None of the values below was calculated or measured; each is a machine-learned estimate of what the named method would yield. Some random noise has been added.

Method: ML-predicted HSE06; property: pairing energy (neutral defects, energy cost of separating the pair); structure: the complex formed by the Pd interstitial and Pd incorporated on the Si sublattice (Pdᵢ–Pd_Si) in zinc blende Si₀.₅Ge₀.₅ (F-43m, No. 216, ordered alloy phase); value: 1.69 eV.
The predicted binding energy Eb (energy cost of separating the pair) for neutral pair from neutral constituents for the phosphorus-nitrogen pair (P_{O}–Nᵢ) in ZrHfO₄ (Pc, alloy with ordered site occupancy), using ML-predicted HSE06, is 3.6 eV.
For the Fe_i defect at the interface of titanium disilicide (C54) on germanium(111) (remark: an idealized interface), the segregation energy (dopant energy at the best interface site minus that inside the semiconductor) at the ML-predicted r²SCAN level of theory is -2.8 eV.
The short answer is that the ML-predicted r²SCAN separation energy per unit area (after relaxation, impurity kept on the side that minimizes the energy) for the interface between sodium(110) and rock salt-type barium oxide (001) containing 6.6 Mn atoms per square nanometre (remark: not checked against measurements) is 0.7 J/m^2.
